MgV2O6 in C2/c
functional: ML-r²SCAN+U, with HSE06's ε∞
static dielectric constant κ: 7.7